Machine-learning estimates, not calculations

{"compound": "SiC₂N₄(111) covered by zirconium diboride (0001)", "method": "estimated r²SCAN+rVV10", "remark": "this method failed a lab check: work of separation", "interfacial work of separation [J m-2]": 2.48}
{"compound": "Mo₃Te₄(01-12) covered by trinickel diselenide (01-12)", "method": "estimated r²SCAN+rVV10", "interfacial work of separation [J m-2]": 1.11}
{"compound": "rhenium(0001) covered by dinickel germanide (100)", "method": "estimated r²SCAN+rVV10", "interfacial work of separation [J m-2]": 3.79}
{"compound": "InGaSb₂(001) [zincblende (100)] covered by dimolybdenum nitride (001)", "method": "estimated r²SCAN+rVV10", "remark": "this method failed a lab check: work of separation", "interfacial work of separation [J m-2]": 2.04}